Calculated results with some random noise added

Within approximate hybrid DFT (HSE06), the vacancy–fluorine complex (V(O)–F(O)) in baddeleyite-type HfO2 is found to have a transition level above valence band (-1/-2) of 5.58 eV.

The carbon–germanium complex (C(i)–Ge(Si)) in diamond cubic Si was studied in approximate hybrid DFT (HSE06), where its transition level above valence band (0/-1) equals 1.13 eV.

Within approximate hybrid DFT (HSE06), the vacancy–hafnium complex (V(O)–Hf(Al)) in θ-Al2O3 (remark: at or just beyond a band edge in HSE06) is found to have a transition level above valence band (-1/-3) of 6.75 eV.

Mg on Hf's site next to Ta on Hf's site in HfZrO4 (space group Pc) (an ordered alloy) was studied in approximate hybrid DFT (HSE06) (remark: the host may rearrange around Mg_Hf–Ta_Hf(+2); the host may rearrange around Mg_Hf–Ta_Hf(+1)), where its transition level above valence band (+2/+1) equals 0.37 eV.

The hafnium–carbon complex (Hf(Zr)–C(O)) in monoclinic ZrO2 was studied in approximate hybrid DFT (HSE06), where its transition level above valence band (+4/+3) equals 2.49 eV.

Within approximate hybrid DFT (HSE06), the chlorine–beryllium complex (Cl(C)–Be(Si)) in 4H-SiC is found to have a transition level above valence band (+1/0) of 2.27 eV.

Within approximate hybrid DFT (HSE06), a zinc-on-gallium substitution (Zn(Ga)) in monoclinic Ga2O3 is found to have a transition level above valence band (+1/0) of 0.99 eV.